Estimated by a model fitted to DFT

We ran ML-predicted HSE06 hybrid DFT on the Clᵢ–Ga_{B} complex in BN (F4̄3m) (remark: shallow levels aren't counted) and found that its acceptor level (0/-) below E_c is 1.82 eV.
When the Zn_{Si}–O_{C} complex in 4H-SiC is calculated with estimated HSE06 hybrid DFT (remark: shallow levels aren't counted), the donor level (+/0) below E_c is 3.1 eV.
When the V_{O}–P_{O} complex in beta-Ga₂O₃ is calculated with estimated HSE06 hybrid DFT (remark: shallow levels aren't counted), the transition level (5+/3+) below E_c is 2.97 eV.
When the Ni_{Mg}–B_{Mg} complex in magnesium oxide MgO (Fm3̄m) is calculated with ML-HSE06 hybrid DFT (remark: shallow levels aren't counted), the double donor level (2+/+) below E_c is 5.43 eV.